Neural-network predictions for possibly hypothetical materials

- V3Au22In7 (space group Fmmm): ML-r²SCAN rigidity modulus 22.6 GPa
- YScMg14 (space group Cm), neutral Sc vacancy (V_{Sc}), scandium-rich environment: ML-r²SCAN defect formation enthalpy ΔH_f 1.48 eV
- Ti6GaW3N2 (space group I4/mmm): ML-r²SCAN ω_p 3.11 eV
- CsPaO3 (space group Pm-3m): ML-r2SCAN+rVV10 K_0 146 GPa
- Rb2ZrF6 (space group Fm-3m), (221) slab, from the bulk band edges: ML-HSE06 E_vac − E_VBM 10.25 eV
- Mg5In6O14 (space group C2/m): ML-r²SCAN heat of formation -2.24 eV per atom
- monoclinic LuNbO4(110)/monoclinic GeS2(001) heterostructure: ML-r2SCAN+rVV10 with HSE06 band edges valence-band edge of LuNbO4 above that of GeS2 0.49 eV
- ScZn2 (space group Imma): ML-r²SCAN heat of formation -0.41 eV per atom
- Ag(110)/single-layer InSe junction: ML-r2SCAN+rVV10 with HSE06 band edges (remark: this method failed a lab check) Schottky barrier height for electrons 0.10 eV
- Ag2AlBSe4 (space group I-4): ML-r2SCAN+rVV10 (remark: without LO-TO splitting) top zone-centre optical mode 529 cm⁻¹
- Nb2Cd3B4WS4 (space group Pc): ML-r²SCAN heat of formation -0.67 eV per atom
- amorphous Co0.58Fe0.23B0.19: ML-r²SCAN (remark: a learned potential made the glass) ΔE_form 0.01 eV per atom
- Co3Se2 (space group Pnma), Co_Se–Se_Co double antisite, charge: 0: ML-r²SCAN energy required to interchange two atoms on nearby lattice sites 3.62 eV
- amorphous Ge0.81C0.11Ir0.08 (2.441 g/cm3): ML-r2SCAN+rVV10 (remark: a learned potential made the glass) ΔE_form 0.28 eV per atom
- MgCo4P2 (space group P4_2/mnm): ML-r²SCAN heat of formation -0.40 eV per atom
- orthorhombic Ag3PS4(110)/cubic BeSe(110) heterostructure, fit 2: ML-r2SCAN+rVV10 with HSE06 band edges valence-band edge of Ag3PS4 above that of BeSe -0.01 eV
- Ni5V2O8 (space group Immm): ML-r2SCAN+U (remark: without LO-TO splitting) top zone-centre optical mode 646 cm⁻¹
- AgGaSnO2 (space group P-3): ML-HSE06 predicted E_gap 0.00 eV
- TaPt2Te4S2 (space group P3m1): ML-r2SCAN+rVV10 ω_p 2.11 eV
- Pnma PtSi(100) on Pnma GdScO3(100): ML-r2SCAN+rVV10 with HSE06 band edges (remark: this method failed a lab check; 4f levels left out) Schottky barrier height for electrons 2.55 eV
- Cd2FeBr6 (space group Pna21): ML-r2SCAN+U+rVV10 predicted E_gap 2.59 eV
- Al0.875Ga0.125As0.5625P0.4375–InxGa1−xAs (x = 0.125) heterointerface, (001) orientation, at the in-plane lattice constant of In0.125Ga0.875As: ML-HSE06 + spin-orbit coupling (remark: this method failed a lab check) conduction-band edge of In0.125Ga0.875As above that of Al0.875Ga0.125As0.5625P0.4375 -0.14 eV
- Sr2PI (space group R-3m): ML-r²SCAN heat of formation -1.67 eV per atom
- Al2SbAs (space group I-42d), C on the Sb site (C_{Sb}): ML-HSE06 (remark: further charges may be stable) acceptor level (1-/0) above E_v 0.03 eV
- AlN (space group P6_3mc), B on the N site (B_{N}), at the chemical potential limit most favorable to the defect: ML-r2SCAN with HSE06 band edges (remark: further charges may be stable) formation energy (E_F = E_g/2) 4.44 eV
- Fd-3m HfW2(100) on P4/nmm LaOF(101): ML-r2SCAN+rVV10 with HSE06 band edges (remark: this method failed a lab check) Schottky barrier height for electrons 2.37 eV
- Nb(110)/single-layer WS2 junction: ML-r2SCAN+rVV10 unrelaxed work of adhesion 1.78 J m⁻²
- InSb–InxAl1−xSb (x = 0.875) heterointerface, (001) orientation, at the in-plane lattice constant of InAs: ML-HSE06 + spin-orbit coupling (remark: this method failed a lab check) valence-band edge of InSb above that of In0.875Al0.125Sb 0.09 eV
- Sc8FePd3 (space group C222): ML-r²SCAN K_0 78 GPa
- Gd3LiI3 (space group P2_1/m): ML-r2SCAN+rVV10 predicted E_gap 0.00 eV
- LaHfTaIr2 (space group I-4m2): ML-r²SCAN ω_p 3.88 eV
- InxAl1−xAs (x = 0.3125)–MgSe1−xTex (x = 0.125) heterointerface, (001) orientation, at the in-plane lattice constant of GaSb: ML-HSE06 + spin-orbit coupling (remark: this method failed a lab check) valence-band edge of In0.3125Al0.6875As above that of MgSe0.875Te0.125 1.27 eV